Q: What does ML-r2SCAN give for iodine in copper at 850 K?
A: The free energy of grain boundary segregation is -1.3 eV.

Task: estimate the ML-r2SCAN result for iron in aluminum at 850 K.
Answer: free energy of grain boundary segregation -0.3 eV